Approximate values from a learned model for known or invented materials (not calculations)

We ran ML-r2SCAN meta-GGA on ScNiSi (101) (space group #62) and found that its mean in-plane tensile surface stress is 0.71 N/m.

We ran ML-r2SCAN meta-GGA on YCoRh2C (001) (space group #123) and found that its mean in-plane tensile surface stress is 2.21 N/m.

When the (113) surface of MgMnIr2 (space group P4/mmm) is calculated with ML-r2SCAN meta-GGA, the mean in-plane tensile surface stress is 2.01 N/m.

When Ti4C3S (0001) (space group #194) is calculated with ML-r2SCAN meta-GGA, the mean in-plane tensile surface stress is 1.43 N/m.

When Ti6FeSb2 (0001) (space group #164) is calculated with ML-r2SCAN meta-GGA, the mean in-plane tensile surface stress is 0.66 N/m.

We ran ML-r2SCAN meta-GGA on Ag17Bi (010) (space group #12) and found that its mean in-plane tensile surface stress is 1.00 N/m.

We ran ML-r2SCAN meta-GGA on LaRu2 (10-10) (space group #194) and found that its mean in-plane tensile surface stress is 2.67 N/m.

We ran ML-r2SCAN meta-GGA on the (01-15) surface of La2MgO (space group R-3m) and found that its mean in-plane tensile surface stress is 0.60 N/m.

We ran ML-r2SCAN meta-GGA on the (10-10) surface of AuY (space group P63/mmc) and found that its mean in-plane tensile surface stress is 0.71 N/m.

We ran ML-r2SCAN meta-GGA on Ba2Tb2Gd3Mg3Zn5 (21-30) (space group #194) and found that its mean in-plane tensile surface stress is 0.44 N/m.

We ran ML-r2SCAN meta-GGA on SmZrSn (001) (space group #139) and found that its mean in-plane tensile surface stress is 0.44 N/m.

We ran ML-r2SCAN meta-GGA on Ni2CuSi (110) (space group #225) and found that its mean in-plane tensile surface stress is 3.74 N/m.

We ran ML-r2SCAN meta-GGA on Sc5NiGa4 (105) (space group #123) and found that its mean in-plane tensile surface stress is 1.77 N/m.

We ran ML-r2SCAN meta-GGA on BaGeO2 (010) (space group #62) and found that its mean in-plane tensile surface stress is 0.23 N/m.

We ran ML-r2SCAN meta-GGA on the (100) surface of Ti5GeC5 (space group C2/m) and found that its mean in-plane tensile surface stress is 1.49 N/m.

We ran ML-r2SCAN meta-GGA on the (100) surface of Sr5InGa2 (space group I4/mcm) and found that its mean in-plane tensile surface stress is 0.28 N/m.

We ran ML-r2SCAN meta-GGA on Ag2LaPd4 (100) (space group #12) and found that its mean in-plane tensile surface stress is 1.03 N/m.

We ran ML-r2SCAN meta-GGA on Pd2CoIn (001) (space group #123) and found that its mean in-plane tensile surface stress is 0.88 N/m.

We ran ML-r2SCAN meta-GGA on ScHf4Ti (201) (space group #5) and found that its mean in-plane tensile surface stress is 1.60 N/m.

We ran ML-r2SCAN meta-GGA on Th3C4Sb (112) (space group #121) and found that its mean in-plane tensile surface stress is 1.15 N/m.

When SrCaPdZn (11-20) (space group #160) is calculated with ML-r2SCAN meta-GGA, the mean in-plane tensile surface stress is 0.21 N/m.

We ran ML-r2SCAN+rVV10 on the (001) surface of Sb3Te4 (space group I4/mmm) and found that its mean in-plane tensile surface stress is 0.25 N/m.

When Mg2Zr3Sn (11-21) (space group #164) is calculated with ML-r2SCAN meta-GGA, the mean in-plane tensile surface stress is 1.44 N/m.

We ran ML-r2SCAN+U on Hg2TiO4 (001) (space group #70) and found that its mean in-plane tensile surface stress is 0.10 N/m.

When Mg2ScCr3S8 (0001) (space group #166) is calculated with ML-r2SCAN meta-GGA, the mean in-plane tensile surface stress is 0.47 N/m.

We ran ML-r2SCAN meta-GGA on Mo3As4 (110) (space group #139) and found that its mean in-plane tensile surface stress is 1.97 N/m.

When the (114) surface of CuAl3As2Se2 (space group P-4m2) is calculated with ML-r2SCAN meta-GGA, the mean in-plane tensile surface stress is 0.61 N/m.

When Ni2InC (10-10) (space group #194) is calculated with ML-r2SCAN meta-GGA, the mean in-plane tensile surface stress is 2.31 N/m.

When the (110) surface of LuPS4 (space group P21/c) is calculated with ML-r2SCAN+rVV10, the mean in-plane tensile surface stress is 0.08 N/m.

We ran ML-r2SCAN meta-GGA on Sr2MgPbO (110) (space group #123) and found that its mean in-plane tensile surface stress is 0.57 N/m.

When Ca4Ni2Ga3 (100) (space group #12) is calculated with ML-r2SCAN meta-GGA, the mean in-plane tensile surface stress is 0.60 N/m.

When the (101) surface of LaRh2Si2C (space group P4/mmm) is calculated with ML-r2SCAN meta-GGA, the mean in-plane tensile surface stress is 0.84 N/m.